Surrogate-model predictions

crystal	method	work of separation [J/m²]
R-3m NaInSe2(11-20) on Pnma BiF3(100)	estimated r2SCAN+rVV10	0.8
film of Pm-3n Nb<sub>3</sub>Pt (110) on Fm-3m LaSe (100)	estimated r2SCAN+rVV10	2.3